Crystal; Space group; Functional; Result
Ti5CuPd3; P6_3/mcm; ML-PBEsol; enthalpy of formation -0.39 eV/atom
Mn in Ta at 700 K; -; ML-r2SCAN; GB segregation free energy -0.70 eV
Li2Cu3Ga; R-3m; ML-PBEsol; enthalpy of formation -0.17 eV/atom
ScGaO3; P-3m1; ML-r2SCAN, quasi-harmonic to first order; r²SCAN orientation-averaged coefficient of linear thermal expansion at room temperature 5.6 10⁻⁶/K